{"formula": "PbZrO3/LaAl0.5Y0.5O3 on Ba0.5Sr0.5Zr0.75Sn0.25O3(001)", "xc": "an ML model of a dielectric-dependent hybrid + SOC", "remark": "this method failed a lab check", "VBM of PbZrO3 relative to LaAl0.5Y0.5O3 [eV]": 0.74}
{"formula": "interface of La0.5Bi0.5Al0.75Sc0.25O3 with CaZrO3, pseudomorphic on SrTiO3(001)", "xc": "an ML model of a dielectric-dependent hybrid + SOC", "remark": "this method failed a lab check", "VBM of La0.5Bi0.5Al0.75Sc0.25O3 relative to CaZrO3 [eV]": 0.69}
{"formula": "YScO3/NaTa0.5Nb0.5O3 on NaNbO3(001)", "xc": "an ML model of a dielectric-dependent hybrid + SOC", "remark": "this method failed a lab check", "VBM of YScO3 relative to NaTa0.5Nb0.5O3 [eV]": 0.18}
{"formula": "interface of β-In0.5Ga1.5O3 with β-Al1.25In0.5Ga0.25O3, pseudomorphic on β-In0.5Ga1.5O3(001)", "xc": "an ML model of a dielectric-dependent hybrid + SOC", "remark": "this method failed a lab check", "VBM of β-In0.5Ga1.5O3 relative to β-Al1.25In0.5Ga0.25O3 [eV]": 0.24}
{"formula": "interface of NaTaO3 with CaSnO3, pseudomorphic on KNbO3(001)", "xc": "an ML model of a dielectric-dependent hybrid + SOC", "remark": "this method failed a lab check", "VBM of NaTaO3 relative to CaSnO3 [eV]": 0.61}
{"formula": "BiAl0.25Lu0.75O3/Sr0.5Pb0.5SnO3 on SrZrO3(001)", "xc": "an ML model of a dielectric-dependent hybrid + SOC", "remark": "this method failed a lab check", "VBM of BiAl0.25Lu0.75O3 relative to Sr0.5Pb0.5SnO3 [eV]": 0.49}
{"formula": "KTa0.75Nb0.25O3/PbTiO3 on Sr0.5Pb0.5Zr0.25Ge0.75O3(001)", "xc": "an ML model of a dielectric-dependent hybrid + SOC", "remark": "this method failed a lab check", "VBM of KTa0.75Nb0.25O3 relative to PbTiO3 [eV]": -1.26}
{"formula": "interface of Ba0.5Sr0.5HfO3 with SrTiO3, pseudomorphic on BaTiO3(001)", "xc": "an ML model of a dielectric-dependent hybrid + SOC", "remark": "this method failed a lab check", "VBM of Ba0.5Sr0.5HfO3 relative to SrTiO3 [eV]": -0.73}
{"formula": "interface of β-Al0.75In0.5Ga0.75O3 with β-Al0.25Ga1.75O3, pseudomorphic on β-Al0.75Ga1.25O3(010)", "xc": "an ML model of a dielectric-dependent hybrid + SOC", "remark": "this method failed a lab check", "VBM of β-Al0.75In0.5Ga0.75O3 relative to β-Al0.25Ga1.75O3 [eV]": 0.08}
{"formula": "β-Al0.25Ga1.75O3/β-Al1.25In0.25Ga0.5O3 on β-Al0.5In0.25Ga1.25O3(001)", "xc": "an ML model of a dielectric-dependent hybrid + SOC", "remark": "this method failed a lab check", "VBM of β-Al0.25Ga1.75O3 relative to β-Al1.25In0.25Ga0.5O3 [eV]": 0.23}
{"formula": "interface of LaGaO3 with CaSnO3, pseudomorphic on KTa0.5Nb0.5O3(001)", "xc": "an ML model of a dielectric-dependent hybrid + SOC", "remark": "this method failed a lab check", "VBM of LaGaO3 relative to CaSnO3 [eV]": 0.75}
{"formula": "interface of β-Al0.25In0.5Ga1.25O3 with β-Al0.75In0.25GaO3, pseudomorphic on β-Al0.5Ga1.5O3(001)", "xc": "an ML model of a dielectric-dependent hybrid + SOC", "remark": "this method failed a lab check", "VBM of β-Al0.25In0.5Ga1.25O3 relative to β-Al0.75In0.25GaO3 [eV]": 0.25}